Surrogate-model predictions

Task: estimate the estimated r²SCAN+rVV10 result for Ni (111) covered by CoAl (111).
Answer: work per unit area to separate the interface into two free surfaces 4.25 J m-2